Machine-learning estimates, not calculations

The Hf_Zn-Li_Zn associate in ZnTe (zinc telluride) was studied in surrogate HSE06 (remark: shallow levels aren't counted), where its trap level Et − Ev (-/+) equals 1.75 eV.
Hf on Ga's site next to Te on P's site in zinc-blende GaP (F-43m) was studied in ML-predicted HSE06 (remark: shallow levels aren't counted), where its trap level Et − Ev (0/2+) equals 2.11 eV.